NaTa0.25Nb0.75O3/PbSnO3 on CaSnO3(001) was studied in an ML model of a dielectric-dependent hybrid+SOC (remark: this method failed a lab check), where its electron barrier from the first layer into the second equals 0.3 eV.
Within ML-r²SCAN, a PtSn2O6(130) slab (Pbcn) is found to have a surface energy of 1.6 J/m².
Within ML-r²SCAN, Cs2Ta3Nb3O16 (C2/c) is found to have a predicted band gap of 3.3 eV.
the Ni(111)–LaGaO3(120) (orthorhombic perovskite structure) interface was studied in ML-r²SCAN+rVV10 with HSE06 band edges, where its electron barrier equals 2.5 eV.
Within ML-r²SCAN, Tb4Ga2Sn4P4O27 (Cm) is found to have a static permittivity of 11.
CaIn2O4 (P-42m) was studied in ML-r²SCAN, where its static permittivity equals 10.
The (105) surface of Sr4MgS5 (Immm) (from the bulk band edges) was studied in ML-HSE, where its ionization potential equals 5.1 eV.
Within ML-r²SCAN, a Mn31PbO16Se16(10-2) slab (P21/c) is found to have a surface energy of 0.5 J/m².
O vacancy in K2UO2Se2 (C2/m) (in the growth that favours it most) was studied in ML-r²SCAN with HSE06 band edges (remark: further charges may be stable), where its formation energy with Fermi level in mid gap equals 0.9 eV.
a Ta2GaC(10-11) slab (P63/mmc) was studied in an ML model of the study of adsorption in HSE06 (starting from r²SCAN's structures), where its adsorption energy of OH by HSE06 equals -1.8 eV.
Within ML-r²SCAN+rVV10 with HSE06 band edges, an AlInAs2(001) [P-4m2] [zincblende (100)]/Ca4As2O(001) [I4/mmm] heterostructure is found to have a valence offset (film less substrate) of 0.1 eV.
Within ML-r²SCAN, TlCu2SbSe4 (P3121) (temperature: 300) is found to have a mean lattice thermal conductivity with one isotope of each element at 300 K by the Boltzmann equation in r2SCAN of 0.5 W/(m K).
Within ML-r²SCAN, Cd2AlTaO6 (P21/c) is found to have a predicted band gap of 3.3 eV.
Hg0.3125Zn0.625Cd0.0625S0.625Se0.375/Zn0.4375Cd0.5625S on GaAs(001) was studied in ML-HSE06+SOC (remark: this method failed a lab check), where its electron barrier from the first layer into the second equals 0.3 eV.
2L-NbTe2I2 was studied in ML-r²SCAN+rVV10 (remark: this method failed a lab check), where its work of separation equals 0.24 J/m².
a-Zn0.49Si0.4Zr0.11O1.51 was studied in ML-r²SCAN+rVV10 (remark: a learned potential made the glass), where its density equals 4.0 g/cm³.
amorphous Si74Ni26 oxynitride with 35% N was studied in ML-r²SCAN+rVV10 (remark: a learned potential made the glass), where its formation energy equals -2.0 eV/atom.
Within ML-r²SCAN on a learned potential's paths, Hg migration by the vacancy mechanism in HgCdAt4 (P-4m2) (path: the easiest) is found to have a migration barrier of 0.9 eV.
Within ML-r²SCAN, Ca2Ti3AgO10 (Cc) is found to have a static permittivity of 41.
Within ML-HSE, CuNiTiO4 (P4122) is found to have a predicted band gap of 2.2 eV.
An O-site vacancy (VO) in Ca4Nb2O9 (P-3c1) (defect formation energy minimized over growth conditions) was studied in ML-r²SCAN with HSE06 band edges (remark: further charges may be stable), where its formation energy with Fermi level in mid gap equals 0.1 eV.
a-Te0.68Nb0.32O2.16 was studied in ML-r²SCAN+rVV10 (remark: a learned potential made the glass), where its Young's modulus equals 54 GPa.
Within an ML model of a dielectric-dependent hybrid+SOC, the β-AlGaO3/β-In0.25Al0.75GaO3 heterojunction, (001) orientation, at the in-plane lattice constant of β-AlIn0.25Ga0.75O3 (remark: this method failed a lab check) is found to have an electron barrier from the first layer into the second of -0.5 eV.
P63/mmc Ru(0001) on Pna21 MgSiN2(010) was studied in ML-r²SCAN+rVV10 with HSE06 band edges (remark: this method failed a lab check), where its electron barrier equals 3.0 eV.
Within ML-r²SCAN, PtGeP (Pbca) is found to have a bulk modulus of 160 GPa.
LaPtCuSb2 (P4/nmm) was studied in ML-r²SCAN, where its plasma frequency equals 3.7 eV.
Within ML-r²SCAN with hybrid band edges, the 4H-SiC–Y0.6Sm0.4O1.5 interface (remark: a learned potential made the glass; this method failed a lab check; 4f levels left out) is found to have an electron barrier of -0.2 eV.
the Ga0.3125Al0.6875As/Hg0.4375Zn0.5Mg0.0625Se heterojunction, (001) orientation, at the in-plane lattice constant of GaAs was studied in ML-HSE06+SOC (remark: this method failed a lab check), where its hole barrier from the first layer into the second equals 0.1 eV.
Within ML-r²SCAN, BaCaSi (I4mm) is found to have a bulk modulus of 29 GPa.
Within ML-r²SCAN, Fr2NaScF6 (Fm-3m) is found to have a mean electron mass of 13 electron masses.
the AlSb0.1875As0.8125/Ge heterojunction, (001) orientation, at the in-plane lattice constant of GaAs was studied in ML-HSE06+SOC (remark: this method failed a lab check), where its hole barrier from the first layer into the second equals -0.8 eV.
a Ti4SiC2(10-10) slab (P63/mmc) was studied in ML-r²SCAN, where its work function equals 3.8 eV.